formula  space group  method  resistivity times mean free path [×10⁻¹⁶ Ω m²]
Sc2Fe2C3  C2  ML-DFT (r2SCAN)  43.1
monoclinic Rh<sub>6</sub>PdPt  C2/m  ML-DFT (r2SCAN)  5.37
orthorhombic La<sub>4</sub>Y<sub>2</sub>Ga<sub>9</sub>  Cmcm  ML-DFT (r2SCAN)  34.5
monoclinic Pt<sub>3</sub>NbPd  C2/m  ML-DFT (r2SCAN)  16.8
monoclinic Eu<sub>2</sub>UNbTe<sub>4</sub>  P2<sub>1</sub>/c  ML-DFT (r2SCAN)  137
rhombohedral Ru<sub>3</sub>Te<sub>2</sub>S<sub>6</sub>  R-3  ML-DFT (r2SCAN)  46.1
hexagonal DyNiSn  P-62m  ML-DFT (r2SCAN)  26.8
monoclinic Ca<sub>2</sub>PtAu  P2<sub>1</sub>/m  ML-DFT (r2SCAN)  20.7
Ti2AgZn3Ge4  P-4m2  ML-DFT (r2SCAN)  24.0
tetragonal Y<sub>4</sub>ZrSb<sub>5</sub>  I4/mmm  ML-r²SCAN+rVV10  36.9
Zr3RhPdAuZn3  P-6  ML-DFT (r2SCAN)  18.5
orthorhombic RuCuCo<sub>14</sub>  Amm2  ML-DFT (r2SCAN)  11.0